Estimated by a model fitted to DFT

We ran ML-r2SCAN+rVV10 on Ta₆S(100) (C2/c) grown on ZnSiN₂(010) (Pna2₁) (remark: this method failed a lab check: work of separation) and found that its work of separation is 3.05 J/m^2.
We ran ML-r2SCAN+rVV10 on I-43d Cu15Si4(110) on Im-3m Li(110) and found that its work of separation is 2.14 J/m^2.